Formula & Functional & Remark & Energy of formation ΔE$_{f}$ [eV atom⁻¹] \\
\hline
melt-quenched amorphous Si$_{0.275}$C$_{0.725}$:H (31 at.% H, ρ = 2.309 g/cm³) & ML-r²SCAN+rVV10 & a learned potential made the glass & 0.22 \\
melt-quenched amorphous Ta-O-N (N/(N+O) = 0.71) & ML-r²SCAN+rVV10 & a learned potential made the glass & -1.80 \\